Estimated by a model fitted to DFT

## Mg(0001) on B-ended Ta2B(001) (CuAl2 structure)
ML-predicted r²SCAN+rVV10 results
remark: this method has passed no lab check, and failed one on pairs that react
work of separation: 2.4 J/m²

## P4/nmm ZrSiS(001)/Ia-3 AgSbF6(100)
ML-predicted r²SCAN+rVV10 results
remark: this method failed a lab check: work of separation
work of separation: 0.55 J/m²

## Pm-3m LaZn(110)/Pm-3m Cu3Au(111)
ML-predicted r²SCAN+rVV10 results
work of separation: 2.51 J/m²

## Fm-3m Ag(100) on Pm-3m LaMg(110)
ML-predicted r²SCAN+rVV10 results
work of separation: 2.03 J/m²

## Pm-3m NbO(100) on Fm-3m Li2S(110)
ML-predicted r²SCAN+rVV10 results
remark: this method failed a lab check: work of separation
work of separation: 1.02 J/m²

## Pnma PtGe(011)/Pm-3m LaPd3(111)
ML-predicted r²SCAN+rVV10 results
work of separation: 2.42 J/m²

## I4/m Ti4O5(101)/Pm-3m AuZn(100)
ML-predicted r²SCAN+rVV10 results
work of separation: 3.07 J/m²

## I4/mcm TlInSe2(100) on Fd-3m C(100)
ML-predicted r²SCAN+rVV10 results
work of separation: 1.06 J/m²

## Pd(001)/MgCO3(10−14) interface
ML-predicted r²SCAN+rVV10 results
remark: this method failed a lab check: a work of adhesion's change between two substrates
work of separation: 0.67 J/m²

## Im-3m Cs(110)/Pm-3n Mo3Ga(110)
ML-predicted r²SCAN+rVV10 results
work of separation: 1.1 J/m²

## I-43m Ca4Al6O13(100)/I4/mmm Sr2ZnN2(001)
ML-predicted r²SCAN+rVV10 results
work of separation: 1.46 J/m²

## Pnma CaTiO3(001)/Pbca ZnAs(010)
ML-predicted r²SCAN+rVV10 results
work of separation: 0.71 J/m²

## Cmcm ZrSi2(010) on I-43d Y2C3(100)
ML-predicted r²SCAN+rVV10 results
work of separation: 2.94 J/m²

## P4/nmm PbBrF(001)/I-42m Cu2CdGeSe4(001)
ML-predicted r²SCAN+rVV10 results
work of separation: 0.35 J/m²

## Fm-3m Rh(110)/Pm-3m Ba3SnO(110)
ML-predicted r²SCAN+rVV10 results
work of separation: 2.1 J/m²

## Fm-3m Al(100)/P6_422 TaSi2(10-11)
ML-predicted r²SCAN+rVV10 results
work of separation: 2.66 J/m²

## I4/mmm TiGa3(101)/Pm-3m AuZn(110)
ML-predicted r²SCAN+rVV10 results
work of separation: 2.42 J/m²

## P4/mmm MnPt(110)/P6_3/mmc Hf2S(10-10)
ML-predicted r²SCAN+rVV10 results
work of separation: 2.57 J/m²

## Pmn21 TaIrTe4(001) on P6/mmm LaGa2(10-11)
ML-predicted r²SCAN+rVV10 results
work of separation: 0.78 J/m²

## Cmcm ZrSi2(010)/Cmcm ZrSi(001)
ML-predicted r²SCAN+rVV10 results
work of separation: 3 J/m²

## I4/mcm TiSb2(112) on I4/mcm Mo5Si3(101)
ML-predicted r²SCAN+rVV10 results
work of separation: 2.93 J/m²

## CuZn(110)/Sr-ended SrHfO3(010) interface
ML-predicted r²SCAN+rVV10 results
remark: this method failed a lab check: a work of adhesion's change between two substrates
work of separation: 1.05 J/m²

## Ce(001)/N-ended Ti3AlN(001) interface
ML-predicted r²SCAN+rVV10 results
remark: this method has passed no lab check, and failed one on pairs that react
work of separation: 2.32 J/m²

## P63/mmc Pt2B(10-10) on Pm-3m CoGa(110)
ML-predicted r²SCAN+rVV10 results
work of separation: 3.25 J/m²

## R-3m Sb(0001)/Fm-3m Na2O(111)
ML-predicted r²SCAN+rVV10 results
remark: this method failed a lab check: work of separation
work of separation: 0.34 J/m²

## Mg(0001) on NiGe(210) (MnP structure)
ML-predicted r²SCAN+rVV10 results
remark: this method has passed no lab check, and failed one on pairs that react
work of separation: 1.87 J/m²

## Al(111)/Ta2Si(112) interface
ML-predicted r²SCAN+rVV10 results
remark: this method has passed no lab check, and failed one on pairs that react
work of separation: 3.01 J/m²

## K(110) on B-ended VB2(0001) (aluminium diboride structure)
ML-predicted r²SCAN+rVV10 results
remark: this method has passed no lab check, and failed one on pairs that react
work of separation: 1.62 J/m²

## P-3m1 CaI2(0001)/Fm-3m Li2Te(111)
ML-predicted r²SCAN+rVV10 results
work of separation: 0.22 J/m²

## P63/mmc Ti2AlC(0001) on Cmcm ScGe(111)
ML-predicted r²SCAN+rVV10 results
work of separation: 3.32 J/m²

## P4/mmm TaRu(111) on Pnnm FeSe2(101)
ML-predicted r²SCAN+rVV10 results
remark: this method failed a lab check: work of separation
work of separation: 2.7 J/m²

## Bi(0001)/MgB2(10−11) interface
ML-predicted r²SCAN+rVV10 results
remark: this method has passed no lab check, and failed one on pairs that react
work of separation: 0.93 J/m²